# Approximate values from a learned model for known or invented materials (not simulated directly)

When a tetragonal silver tetrafluoroaurate (110)/cubic calcium sulfide (100) heterostructure is calculated with ML-r²SCAN+rVV10 with HSE06 band edges, the ΔEc (film relative to the substrate) is -2.21 eV.
When a cubic rubidium bromide (110)/α-Li₃N(10-10) heterostructure is calculated with ML-r²SCAN+rVV10 with HSE06 band edges, the ΔEc (film relative to the substrate) is -0.34 eV.
When an orthorhombic calcium chloride (110)/cubic cadmium telluride (110) heterostructure is calculated with ML-r²SCAN+rVV10 with HSE06 band edges, the ΔEc (film relative to the substrate) is 2.72 eV.
We ran ML-r²SCAN+rVV10 with HSE06 band edges on a cubic aluminum arsenide (110)/rhombohedral antimony telluride (0001) heterostructure and found that its ΔEc (film relative to the substrate) is 1.27 eV.
We ran ML-r²SCAN+rVV10 with HSE06 band edges on a cubic rubidium bromide (100)/pyrochlore calcium pyrotantalate (100) heterostructure and found that its ΔEc (film relative to the substrate) is 0.53 eV.
When a rhombohedral Ba₂BiSbO₆(10-14)/cubic hafnium oxide (110) heterostructure, fit 2 is calculated with ML-r²SCAN+rVV10 with HSE06 band edges, the ΔEc (film relative to the substrate) is -1.34 eV.
When Fm-3m Ba2MgWO6(110) on R3m CsGeI3(11-20) is calculated with ML-r²SCAN+rVV10 with HSE06 band edges, the ΔEc (film relative to the substrate) is 1.13 eV.
We ran ML-r²SCAN+rVV10 with HSE06 band edges on a cubic lead sulfide (111)/trigonal CaZn₂As₂(0001) heterostructure and found that its ΔEc (film relative to the substrate) is -1.04 eV.
When Fm-3m SrO(100) on Pca21 Bi2MoO6(100) is calculated with ML-r²SCAN+rVV10 with HSE06 band edges, the ΔEc (film relative to the substrate) is 2.00 eV.
When a hexagonal gallium nitride (10-10)/orthorhombic indium phosphate (010) heterostructure is calculated with ML-r²SCAN+rVV10 with HSE06 band edges, the ΔEc (film relative to the substrate) is 0.11 eV.
We ran ML-r²SCAN+rVV10 with HSE06 band edges on an orthorhombic V₂MoO₈(010)/c-BN(100) heterostructure, fit 2 and found that its ΔEc (film relative to the substrate) is -4.11 eV.
When an orthorhombic KAs(001)/tetragonal copper gallium diselenide (110) heterostructure is calculated with ML-r²SCAN+rVV10 with HSE06 band edges, the ΔEc (film relative to the substrate) is 1.06 eV.
We ran ML-r²SCAN+rVV10 with HSE06 band edges on a rhombohedral GST124(0001)/trigonal SrMg₂As₂(0001) heterostructure and found that its ΔEc (film relative to the substrate) is -1.79 eV.
When a monoclinic Bi₂Se₃O₁₀(11-1)/orthorhombic magnesium heptaboride (001) heterostructure is calculated with ML-r²SCAN+rVV10 with HSE06 band edges, the ΔEc (film relative to the substrate) is 0.34 eV.
When a rock-salt potassium fluoride (100)/hexagonal lanthanum bromide (10-11) heterostructure is calculated with ML-r²SCAN+rVV10 with HSE06 band edges, the ΔEc (film relative to the substrate) is 3.84 eV.
When Cm AlGa3N4(010) [wurtzite (11-20)] on F-43m SiC(110) is calculated with ML-r²SCAN+rVV10 with HSE06 band edges, the ΔEc (film relative to the substrate) is 0.67 eV.
We ran ML-r²SCAN+rVV10 with HSE06 band edges on a cubic boron phosphide (110)/orthorhombic barium titanate (010) heterostructure, fit 3 and found that its ΔEc (film relative to the substrate) is 1.31 eV.
We ran ML-r²SCAN+rVV10 with HSE06 band edges on F-43m CdS(110) on Fm-3m Rb2Se(110) and found that its ΔEc (film relative to the substrate) is -0.90 eV.
We ran ML-r²SCAN+rVV10 with HSE06 band edges on Fm-3m SrF2(111) on P3121 AlPO4(10-10) and found that its ΔEc (film relative to the substrate) is 1.01 eV.
We ran ML-r²SCAN+rVV10 with HSE06 band edges on a trigonal lanthanum oxide (01-11)/cubic calcium telluride (100) heterostructure and found that its ΔEc (film relative to the substrate) is 0.91 eV.
When a monoclinic arsenic telluride (001)/fergusonite praseodymium niobate (010) heterostructure is calculated with ML-r²SCAN+rVV10 with HSE06 band edges (remark: 4f levels left out), the ΔEc (film relative to the substrate) is -1.39 eV.
When a trigonal beryllium fluoride (10-11)/orthorhombic La₄O₄Se₃(100) heterostructure is calculated with ML-r²SCAN+rVV10 with HSE06 band edges, the ΔEc (film relative to the substrate) is 2.60 eV.
When an orthorhombic chromium sulfide bromide (001)/cubic cadmium telluride (110) heterostructure is calculated with ML-r²SCAN+rVV10 with HSE06 band edges, the ΔEc (film relative to the substrate) is -0.84 eV.
When a cubic xenon(110)/tetragonal Bi₂OS₂(001) heterostructure is calculated with ML-r²SCAN+rVV10 with HSE06 band edges, the ΔEc (film relative to the substrate) is 3.39 eV.
When P3221 SiO2(01-11) on I4/mmm OsAl2(001) is calculated with ML-r²SCAN+rVV10 with HSE06 band edges, the ΔEc (film relative to the substrate) is 2.17 eV.
When a cubic calcium oxide (100)/orthorhombic strontium hydride (100) heterostructure is calculated with ML-r²SCAN+rVV10 with HSE06 band edges, the ΔEc (film relative to the substrate) is 0.66 eV.
We ran ML-r²SCAN+rVV10 with HSE06 band edges on P-3m1 La2O2S(01-11) on P-3m1 SnS2(0001) and found that its ΔEc (film relative to the substrate) is 3.16 eV.
We ran ML-r²SCAN+rVV10 with HSE06 band edges on a tetragonal copper aluminum disulfide (101)/orthorhombic germanium selenide (100) heterostructure and found that its ΔEc (film relative to the substrate) is 1.13 eV.
When a rhombohedral antimony telluride (0001)/tetragonal InGaP₂(001) [zincblende (100)] heterostructure, fit 2 is calculated with ML-r²SCAN+rVV10 with HSE06 band edges, the ΔEc (film relative to the substrate) is -1.75 eV.
We ran ML-r²SCAN+rVV10 with HSE06 band edges on a hexagonal molybdenum ditelluride (0001)/cubic platinum diphosphide (100) heterostructure and found that its ΔEc (film relative to the substrate) is -0.20 eV.
When a cubic sodium selenide (111)/orthorhombic indium monosulfide (100) heterostructure, fit 3 is calculated with ML-r²SCAN+rVV10 with HSE06 band edges, the ΔEc (film relative to the substrate) is 2.59 eV.
We ran ML-r²SCAN+rVV10 with HSE06 band edges on F-43m ZnS(110) on P4/nmm AcOBr(001) and found that its ΔEc (film relative to the substrate) is -0.96 eV.